Surrogate-model predictions

According to ML-HSE06, Ba on Zr's site next to Se on O's site in monoclinic ZrO2 (space group P21/c) has a binding energy E<sub>b</sub> for (Ba<sub>Zr</sub>–Se<sub>O</sub>)<sup>4+</sup> from Ba<sub>Zr</sub><sup>0</sup> + Se<sub>O</sub><sup>4+</sup> (> 0 is attractive) of 1.83 eV.

According to ML-estimated HSE06, the oxygen self-interstitial next to the fluorine interstitial in low quartz (O<sub>2</sub>Si) has a binding energy E<sub>b</sub> for neutral pair from neutral constituents (> 0 is attractive) of 1.91 eV.

According to ML-estimated r²SCAN, vacancy-mediated rhenium diffusion on the aluminum sublattice in zinc blende AlAs (space group F-43m) (charge state +1) has a migration barrier of 2.3 eV.

At the surrogate HSE06 level, substitutional tin on the aluminum site next to substitutional gallium on the oxygen site in alpha-Al<sub>2</sub>O<sub>3</sub> shows a binding energy E<sub>b</sub> for (Ga<sub>O</sub>–Sn<sub>Al</sub>)<sup>+</sup> from Ga<sub>O</sub><sup>0</sup> + Sn<sub>Al</sub><sup>+</sup> (> 0 is attractive) of 0.94 eV.